Surrogate-model predictions

At the ML-estimated HSE level, the (Naᵢ–Sn(In)) defect complex in bixbyite indium oxide (space group Ia3̄) shows a binding energy (positive if they attract) (between neutral defects) of -0.34 eV.
According to ML-HSE, N on O's site next to interstitial Ni in hexagonal La2O3 (space group P-3m1) has a binding energy (positive if they attract) (N_O(-1) + Ni_i(+1) → N_O–Ni_i(0)) of 0.64 eV.
At the surrogate HSE level, the (Hᵢ–Cuᵢ) defect complex in m-hafnium oxide shows a binding energy (positive if they attract) (Cu_i(-1) + H_i(-1) → Cu_i–H_i(-2)) of 0.15 eV.
According to ML-HSE, the (Coᵢ–Sb(Ti)) defect complex in anatase titanium dioxide (space group I4₁/amd) has a binding energy (positive if they attract) (Sb_Ti(+1) + Co_i(+2) → Sb_Ti–Co_i(+3)) of -0.31 eV.
At the ML-predicted HSE level, the (Hᵢ–As(O)) defect complex in beta-gallium oxide (space group C2/m) shows a binding energy (positive if they attract) (between neutral defects) of 2.39 eV.
According to ML-estimated HSE, Mg on Zr's site next to interstitial O in HfZrO4 (space group Pc) (an ordered alloy) has a binding energy (positive if they attract) (between neutral defects) of 1.61 eV.
According to estimated HSE, the (V(Zn)–Sr(Zn)) defect complex in cubic zinc selenide has a binding energy (positive if they attract) (Sr_Zn(0) + v_Zn(-2) → Sr_Zn–v_Zn(-2)) of 0.38 eV.
According to estimated HSE, the (Si(Hf)–Al(Hf)) defect complex in zircon-type hafnium silicate has a binding energy (positive if they attract) (Al_Hf(0) + Si_Hf(+2) → Al_Hf–Si_Hf(+2)) of 0.68 eV.
At the surrogate HSE level, interstitial N next to interstitial Ni in diamond cubic Si (space group Fd-3m) shows a binding energy (positive if they attract) (N_i(0) + Ni_i(0) → N_i–Ni_i(0)) of 0.76 eV.
At the estimated HSE level, Ti on Ga's site next to interstitial H in InGaZnO4 (space group P2/m) (an ordered alloy) shows a binding energy (positive if they attract) (between neutral defects) of -0.25 eV.
At the ML-HSE level, Ag on Cd's site next to interstitial N in zinc-blende CdTe (space group F-43m) shows a binding energy (positive if they attract) (Fermi level at the valence band's top) of 0.62 eV.
According to ML-predicted HSE, Ag on C's site next to S on C's site in 4H-SiC (space group P63mc) has a binding energy (positive if they attract) (Fermi level at the conduction band's bottom) of 1.44 eV.
According to estimated HSE, the (V(Ge)–Sn(Ge)) defect complex in zinc-blende SiGe (ordered arrangement of the alloy atoms) has a binding energy (positive if they attract) (Fermi level at the conduction band's bottom) of 0.47 eV.
According to ML-predicted HSE, a vacancy of Al next to interstitial Cu in α-Al2O3 (space group R-3c) has a binding energy (positive if they attract) (v_Al(0) + Cu_i(+2) → v_Al–Cu_i(+2)) of 2.79 eV.
According to estimated HSE, the (N(Ge)–F(Ge)) defect complex in diamond-cubic germanium (space group Fd3̄m) has a binding energy (positive if they attract) (Fermi level at the conduction band's bottom) of 1.99 eV.
According to ML-HSE, the (Fᵢ–Hf(In)) defect complex in zinc-blende indium phosphide (space group F4̄3m) has a binding energy (positive if they attract) (between neutral defects) of 1.73 eV.
According to ML-estimated HSE, the (Fᵢ–Ta(Sc)) defect complex in cubic scandium oxide has a binding energy (positive if they attract) (Ta_Sc(+2) + F_i(0) → Ta_Sc–F_i(+2)) of -0.03 eV.
At the surrogate HSE level, the (Hf(B)–Al(B)) defect complex in c-boron nitride shows a binding energy (positive if they attract) (between neutral defects) of 0.23 eV.
According to ML-estimated HSE, Sn on Zn's site next to interstitial Cu in wurtzite ZnO (space group P63mc) has a binding energy (positive if they attract) (Sn_Zn(+2) + Cu_i(+1) → Sn_Zn–Cu_i(+3)) of -0.95 eV.
According to ML-HSE, the (Kᵢ–Mg(Sn)) defect complex in rutile tin dioxide has a binding energy (positive if they attract) (Mg_Sn(-2) + K_i(+1) → Mg_Sn–K_i(-1)) of 1.35 eV.
According to estimated HSE, the (Lu(Ga)–Hf(Ga)) defect complex in wurtzite gallium nitride (space group P6₃mc) has a binding energy (positive if they attract) (Fermi level at the conduction band's bottom) of 0.07 eV.
At the ML-HSE level, the (Cᵢ–Zn(Al)) defect complex in wurtzite aluminum nitride shows a binding energy (positive if they attract) (Zn_Al(-1) + C_i(-2) → Zn_Al–C_i(-3)) of -0.72 eV.
At the ML-estimated HSE level, the (Oᵢ–Mg(Si)) defect complex in quartz (silica) (space group P3₂21) shows a binding energy (positive if they attract) (Mg_Si(-1) + O_i(0) → Mg_Si–O_i(-1)) of 1.98 eV.
At the ML-estimated HSE level, the (Ti(Zn)–F(S)) defect complex in zinc-blende ZnS (space group F4̄3m) shows a binding energy (positive if they attract) (between neutral defects) of 0.88 eV.